WSe2(0001)/Ba2MgWO6(111) junction; ML-r2SCAN+rVV10 with HSE06 band edges; valence offset (film less substrate) 0.23 eV
CdCN2(01-12)/MgF2(110) junction; ML-r2SCAN+rVV10 with HSE06 band edges; valence offset (film less substrate) 4.74 eV